Estimates, from a fitted model

Columns: ML-estimated highest zone-center phonon frequency [meV]; ML-estimated formation energy [eV/atom]; ML-estimated atomic volume Ω [Å³]; ML-estimated thermal conductivity λ [W/(cm K)]; ML-estimated bulk modulus [GPa]
ErV₂P₂HO₁₂ [#14]: 219, -2.57, 11.7, 0.0248, 86
LuFePO: 72.0, -2.06, 14.2, 0.0488, 127
Fe₂.₆₆Ti₀.₃₄O₄: 85.7, -1.88, 10.5, 0.0464, 179
B₀.₄Te₀.₆: 100, 0.06, 25, 0.067, 23.2
K2Co3As4O12F4 [P21/c]: 115, -1.79, 13.9, 0.0192, 48.2
Na₂RuS₃: 48.3, -0.86, 19.7, 0.0205, 41.9
Cd₀.₀₇Zn₀.₉₃Se: 27.6, -0.85, 23, 0.064, 63
Co0.99Ca0.01Al2O4: 95.2, -2.90, 9.5, 0.084, 217
CsKPtC₂ [#164]: 225, -0.14, 27, 0.0222, 35.1
Bi₂Se₁.₅₈Te₁.₄₂: 19.6, -0.22, 31, 0.0104, 40.8
Na4FeB4: 107, -0.01, 17.0, 0.081, 36.6
SrP₂SeO₈: 145, -2.34, 13.5, 0.0191, 49.5
LiN12: 297, 0.43, 13.2, 0.0254, 11.8
GdScO: 46.7, -2.22, 18.2, 0.051, 95
Ga₂Sb₄Pb₃O₁₆: 99.7, -1.64, 13.3, 0.0248, 105
DyYO₃: 77.0, -3.91, 14.4, 0.0372, 153
GeTi: 41.6, -0.68, 16.1, 0.078, 135
CrHSe₂: 177, -0.50, 17.6, 0.0362, 43.0
Se₀.₉₂S₀.₀₈O₂: 130, -0.87, 14.7, 0.0176, 31.4
La₄VSCl₃O₁₀: 132, -3.04, 16.2, 0.0181, 78
N₂RhMo₂: 79.8, -0.35, 11.1, 0.186, 299
MnAuC2: 188, 0.33, 13.6, 0.122, 94
CoOF: 85.5, -1.60, 10.5, 0.096, 83
PrAsSe₄: 34.8, -0.95, 27, 0.0119, 38.8
CoCl₃: 47.3, -0.87, 21, 0.0189, 23.1
SmRu₄Ga₁₂ [#204]: 36.1, -0.43, 16.7, 0.056, 117
SrGaGeF: 38.4, -1.80, 19.9, 0.0230, 60
PrFeSeO₆: 102, -2.00, 12.7, 0.0393, 126
Ag₂CdAs₂O₇: 110, -1.18, 13.7, 0.0165, 76
Ba₂SrSeO₆: 93.6, -2.48, 15.0, 0.0174, 111
CdHgS₂: 38.5, -0.48, 25, 0.0205, 56
LiTiSi₂O₆ [#15]: 130, -3.08, 10.6, 0.0461, 119